Estimates from a network trained on simulations for real and hypothetical materials

| compound | space group | theory | Young's modulus [GPa] |
|---|---|---|---|
| orthorhombic As2Ba3O8 | Pmc21 | ML-r²SCAN | 76 |
| tetragonal HPtZn | P4/mmm | ML-r²SCAN | 147 |
| tetragonal Al5Cs6F10Ge3 | I-4m2 | ML-GGA-PBEsol | 32.6 |
| rhombohedral AsCu18Ga3Pt3 | R3m | ML-r²SCAN | 137 |
| Al5Mn3 | P4/mmm | ML-r²SCAN | 163 |
| ZrCoGa2 | Cmcm | ML-r²SCAN | 193 |
| triclinic BaCu2SSe3V | P1 | ML-r2SCAN+rVV10 | 44.0 |
| cubic C27Zr26 | Fm-3m | ML-DFT-LDA | 411 |
| rhombohedral Ba2BiNbO6 | R3 | ML-r2SCAN+U | 101 |
| tetragonal AgPr2Sn | P4/nmm | ML-r²SCAN | 73 |
| triclinic Bi4C6F26IrO6Ru | P1 | ML-r2SCAN+rVV10 | 26.6 |
| MoSiO5 | P21 | ML-r2SCAN+rVV10 | 92 |
| tetragonal Au4Ga4Sr | I4/m | ML-r²SCAN | 62 |
| TiCo2Te | Fm-3m | ML-r²SCAN | 165 |
| rhombohedral BiSb5Zn3 | R3m | ML-r2SCAN+rVV10 | 46.0 |
| tetragonal AlGa3La | I4mm | ML-r²SCAN | 68 |
| monoclinic AlBeGaGeN4 | Pc | ML-r²SCAN | 331 |
| tetragonal SnTaTi2 | P4/mmm | ML-r²SCAN | 175 |
| orthorhombic LaO9P3 | C2221 | ML-r²SCAN | 71 |
| triclinic Bi2O21Te6 | P-1 | ML-r2SCAN+rVV10 | 174 |
| orthorhombic HLiO3Y2 | Immm | ML-r²SCAN | 233 |
| Rh2FeAu | P4/mmm | ML-r²SCAN | 204 |
| tetragonal CoGeMn2Y | I4mm | ML-r²SCAN | 141 |
| Y3Mg2ZrTaAl13 | R-3m | ML-r²SCAN | 162 |